Estimated by a model fitted to DFT

Formula; Functional; Remark; Work per unit area to separate the interface into two free surfaces [J/m²]
trigonal Sb2Te (0001)/cubic Nb3Ge (111) stack; ML-estimated r2SCAN+rVV10; -; 2.51
rhombohedral PdCoO2 (0001)/L12 CuAu3 (111) stack; ML-estimated r2SCAN+rVV10; -; 3.84
bcc Ta (110)/zircon-type YVO4 (110) stack; ML-estimated r2SCAN+rVV10; this method failed a lab check: work of separation; 2.2
orthorhombic Ag2SO4 (011)/hexagonal SrP (10-10) stack; ML-estimated r2SCAN+rVV10; -; 1.95